Estimated by a model fitted to DFT

surrogate r2SCAN+rVV10 gives FeAs$_{2}$(101) on GaSb(100) an ideal work of separation of 1.6 J m⁻².

surrogate r2SCAN+rVV10 gives tetragonal MoO$_{2}$(100) on tetragonal BaTiO$_{3}$(100) (remark: this method failed a lab check: work of separation) an ideal work of separation of 1 J m⁻².

surrogate r2SCAN+rVV10 predicts that Ta(110) on top of N-ended TaN(11−21) (ε-TaN type) (remark: this method has passed no lab check, and failed one on pairs that react) has an ideal work of separation of 4.6 J m⁻².

surrogate r2SCAN+rVV10 gives Ti$_{2}$C(110) on Sr$_{2}$In$_{2}$O$_{5}$(100) (remark: this method failed a lab check: work of separation) an ideal work of separation of 5.7 J m⁻².

surrogate r2SCAN+rVV10 gives Ga(001) on Sr(0001) an ideal work of separation of 2.1 J m⁻².

surrogate r2SCAN+rVV10 predicts that I4/mmm Hf3Te2(001) on P21/c TaON(100) (remark: this method failed a lab check: work of separation) has an ideal work of separation of 0.5 J m⁻².

surrogate r2SCAN+rVV10 gives TaS$_{2}$(0001) on cubic CdS(110) (remark: this method failed a lab check: work of separation) an ideal work of separation of 0.3 J m⁻².

surrogate r2SCAN+rVV10 gives Be(0001) on top of orthorhombic perovskite-type SrSnO$_{3}$(001) (remark: this method failed a lab check: a work of adhesion's change between two substrates) an ideal work of separation of 2.3 J m⁻².

surrogate r2SCAN+rVV10 predicts that Nb$_{3}$Pt(111) on BaGeF$_{6}$(11-20) (remark: this method failed a lab check: work of separation) has an ideal work of separation of 0.9 J m⁻².

surrogate r2SCAN+rVV10 predicts that Na(111) on CaAg(010) has an ideal work of separation of 0.7 J m⁻².

surrogate r2SCAN+rVV10 predicts that Ge$_{2}$ON$_{2}$(100) on Sr$_{2}$Ta$_{2}$O$_{7}$(010) has an ideal work of separation of 0.9 J m⁻².

surrogate r2SCAN+rVV10 gives P42/nmc Nb4O5(100) on Cmcm ZrTe5(021) an ideal work of separation of 1.6 J m⁻².

surrogate r2SCAN+rVV10 gives RbGeI$_{3}$(100) on KMgH$_{3}$(110) an ideal work of separation of 0.6 J m⁻².

surrogate r2SCAN+rVV10 gives Ta$_{4}$N$_{5}$(001) on MgTe$_{2}$(100) (remark: this method failed a lab check: work of separation) an ideal work of separation of 1 J m⁻².

surrogate r2SCAN+rVV10 predicts that YbIn(111) on SrGeTeO$_{6}$(0001) (remark: this method failed a lab check: work of separation) has an ideal work of separation of 2 J m⁻².

surrogate r2SCAN+rVV10 predicts that Mg(0001) on tetragonal HfO$_{2}$(101) (remark: this method failed a lab check: work of separation) has an ideal work of separation of 0.8 J m⁻².